Estimates for ideal, clean interfaces

## I-42d CaGeN2(110) on R-3m KHoS2(0001)
ML-estimated r2SCAN+rVV10 results
interfacial work of separation: 0.56 J/m2

## cubic ZrMo₂(110)/A15 Nb₃Au(100)
ML-estimated r2SCAN+rVV10 results
interfacial work of separation: 4.58 J/m2

## L12 CuAu₃(111)/monoclinic ScAl₃N₄(010) [wurtzite (11-20)]
ML-estimated r2SCAN+rVV10 results
remark: this method failed a lab check: work of separation
interfacial work of separation: 1.62 J/m2

## hexagonal Cr₂AlC(0001)/rhombohedral Pt₂Te₃(0001)
ML-estimated r2SCAN+rVV10 results
interfacial work of separation: 2.32 J/m2

## R-3c LaCuO3(11-20) on P63/mmc Ti(0001)
ML-estimated r2SCAN+rVV10 results
interfacial work of separation: 7.5 J/m2

## monoclinic Ga₄GeO₈(201̄)/cubic InAs(111)A
ML-estimated r2SCAN+rVV10 results
interfacial work of separation: 1.15 J/m2

## L12 NbIr₃(110)/orthorhombic ScGe₂(021)
ML-estimated r2SCAN+rVV10 results
interfacial work of separation: 4.29 J/m2

## monoclinic MoO₂(100)/palmierite-type Sr₃V₂O₈(0001)
ML-estimated r2SCAN+rVV10 results
remark: this method failed a lab check: work of separation
interfacial work of separation: 1.17 J/m2

## W(110)/Sr-terminated SrHfO₃(101)
ML-estimated r2SCAN+rVV10 results
remark: this method failed a lab check: a work of adhesion's change between two substrates
interfacial work of separation: 1.18 J/m2

## fcc Co(100)/cubic SnTe(110)
ML-estimated r2SCAN+rVV10 results
remark: this method failed a lab check: work of separation
interfacial work of separation: 2.11 J/m2

## Fd-3m La2Hf2O7(110) on P-4m2 InGaSb2(100) [zincblende (110)]
ML-estimated r2SCAN+rVV10 results
interfacial work of separation: 0.54 J/m2

## β-W(110)/fcc Ag(111)
ML-estimated r2SCAN+rVV10 results
interfacial work of separation: 3.16 J/m2